Predictions of a model fitted to DFT for materials that may not exist (not first-principles results).

SbSe2 in No. 12
functional: ML-r²SCAN+rVV10
vibrational free energy at 200 K: -14.4 meV atom⁻¹